Calculated results with some random noise added

1. wurtzite GaN (P63mc), complex of Ge at a site normally held by Ga and a vacancy on the Ga sublattice at nearest-neighbour separation: approximate HSE06 pair binding energy for a Fermi level at the valence band's top -0.38 eV
2. 4H-SiC, Al_Si-V_Si pair: approximate HSE06 (remark: Al_Si–v_Si(0) can rearrange into a lower defect; Al_Si–v_Si(-1) can rearrange into a lower defect; Al_Si–v_Si can rearrange into a lower defect) ε(0/-1) above the valence band maximum 0.92 eV
3. β-Ga2O3 (C2/m), nearest-neighbor pair of Li on the Ga site and Be on the Ga site: approximate HSE06 (remark: the host may rearrange around Be_Ga–Li_Ga(+2)) binding energy of the pair in charge state +2 0.56 eV
4. 2H-MoS2 (P63/mmc), C at a S site paired with O substituting for S: approximate HSE06 (remark: C_S–O_S(-1) has its parts in two layers) binding energy (positive if they attract) (Fermi level at the conduction band's bottom) 0.12 eV